Surrogate-model predictions

Calculations on the oxygen-oxygen pair (O_N–O_N) in wurtzite AlN with ML-estimated HSE06 yield a binding energy (positive if they attract) (between neutral defects) of 1.51 eV.
With ML-HSE06, we obtain for the potassium-hafnium pair (K_Ga–Hf_Ga) in ZB GaAs a binding energy (positive if they attract) (Hf_Ga(+1) + K_Ga(-1) → Hf_Ga–K_Ga(0)) of 0.41 eV.
Calculations on Sb on Si's site next to interstitial vanadium (V, which isn't a vacancy) in diamond cubic Si (Fd-3m) with surrogate HSE06 yield a binding energy (positive if they attract) (Sb_Si(+1) + vanadium_i(0) → Sb_Si–vanadium_i(+1)) of 0.15 eV.
Calculations on the sulfur-arsenic pair (S_O–As_O) in alpha-quartz SiO2 (No. 154) with ML-predicted HSE06 yield a binding energy (positive if they attract) (As_O(+2) + S_O(+1) → As_O–S_O(+3)) of 1.11 eV.
With ML-estimated HSE06, we obtain for the phosphorus-indium pair (P_Y–In_Y) in cubic Y2O3 a binding energy (positive if they attract) (In_Y(-2) + P_Y(-2) → In_Y–P_Y(-4)) of 0.26 eV.
Calculations on diffusion of silicon-site nickel via silicon vacancies in 3C-SiC (charge state -1) with ML-HSE06 yield a migration barrier of 3.86 eV.
With ML-HSE06, we obtain for N on O's site next to Zn on Ge's site in alpha-quartz GeO2 (P3121) (remark: shallow levels aren't counted) a transition level above valence band (-1/-2) of 3.72 eV.
Calculations on the manganese-vacancy pair (Mn_i–V_O) in monoclinic HfO2 (No. 14) with ML-estimated HSE06 yield a binding energy (positive if they attract) (between neutral defects) of 1.24 eV.
Calculations on a vanadium interstitial defect neighboring a boron-on-nitrogen antisite defect in hexagonal BN with ML-HSE06 yield a binding energy (positive if they attract) (B_N(-1) + vanadium_i(+1) → B_N–vanadium_i(0)) of 3.81 eV.
With ML-estimated HSE06, we obtain for the chlorine-aluminum pair (Cl_i–Al_C) in diamond (C) a binding energy (positive if they attract) (Al_C(-1) + Cl_i(0) → Al_C–Cl_i(-1)) of 0.79 eV.
Calculations on Nb on Zr's site next to interstitial Co in monoclinic ZrO2 (P21/c) with surrogate HSE06 yield a binding energy (positive if they attract) (Fermi level at the host's own trapped hole's level) of -0.33 eV.
With ML-predicted HSE06, we obtain for the nickel-tungsten pair (Ni_i–W_Ga) in alpha-GaN a binding energy (positive if they attract) (between neutral defects) of 0.68 eV.
With ML-HSE06, we obtain for the vacancy-rhenium pair (V_Ga–Re_Ga) in monoclinic Ga2O3 (remark: shallow levels aren't counted) a transition level above valence band (+1/0) of 1.7 eV.
Calculations on diffusion of silicon-site scandium via silicon vacancies in fluorite-type CoSi2 with ML-estimated r2SCAN yield a migration barrier of 2.03 eV.
With ML-estimated HSE06, we obtain for Lu on La's site next to interstitial Co in hexagonal La2O3 (P-3m1) (remark: shallow levels aren't counted) a transition level below conduction band (0/-1) of 0.61 eV.
Calculations on Cu on Si's site next to Zr on Si's site in Si2N2O (Cmc21) with estimated HSE06 yield a binding energy (positive if they attract) (Cu_Si(-3) + Zr_Si(0) → Cu_Si–Zr_Si(-3)) of 0.41 eV.
Calculations on diffusion of oxygen-site iodine via oxygen vacancies in rutile TiO2 (charge state +3) with ML-estimated r2SCAN yield a migration barrier of 2.09 eV.
With surrogate r2SCAN, we obtain for Ru migration by the interstitial mechanism in ZnO (P63mc) (wurtzite, charge +2) a migration barrier of 1.46 eV.
With ML-estimated r2SCAN, we obtain for tantalum interstitial migration in zircon-type HfSiO4 (charge state +3) a migration barrier of 0.61 eV.
Calculations on the vacancy-iron pair (V_O–Fe_Al) in sapphire (Al2O3) with ML-predicted HSE06 yield a binding energy (positive if they attract) (Fermi level at the valence band's top) of -1.1 eV.
Calculations on the tantalum-lanthanum pair (Ta_Ga–La_Ga) in zinc-blende GaP with surrogate HSE06 yield a binding energy (positive if they attract) (Fermi level at the conduction band's bottom) of 0.16 eV.
With estimated HSE06, we obtain for Si on Hf's site next to Zn on Zr's site in HfZrO4 (Pc) (an ordered alloy) a binding energy (positive if they attract) (Fermi level at the conduction band's bottom) of -0.24 eV.
Calculations on F on As's site next to Si on As's site in cubic BAs (F-43m) with ML-HSE06 yield a binding energy (positive if they attract) (F_As(+1) + Si_As(-1) → F_As–Si_As(0)) of 0.69 eV.
Calculations on the beryllium-molybdenum pair (Be_i–Mo_W) in 2H-WSe2 (No. 194) with surrogate HSE06 yield a binding energy (positive if they attract) (between neutral defects) of -0.05 eV.